Approximate values from a learned model for materials that may not exist.

- Mg2InVN4 (I-42m, No. 121): ML-r2SCAN+rVV10 electron band mass 0.78 m0
- CuC4AsH3I (P-1, No. 2): ML-r2SCAN+rVV10 electron band mass 2.09 m0
- Ba4NdAl3H20 (Pmm2, No. 25): ML-DFT-r2SCAN electron band mass 0.87 m0
- Cs3Ce2H21Ir4 (C2, No. 5): ML-DFT-r2SCAN electron band mass 14.0 m0
- RbMg7Cd3Sb15 (Cc, No. 9): ML-r2SCAN+rVV10 electron band mass 0.34 m0
- cubic perovskite thallium magnesium fluoride: ML-r2SCAN+rVV10 electron band mass 0.47 m0
- Ca2PdO4 (Pbca, No. 61): ML-DFT-r2SCAN electron band mass 1.70 m0
- hexagonal lanthanum phosphate: ML-DFT-r2SCAN electron band mass 6.1 m0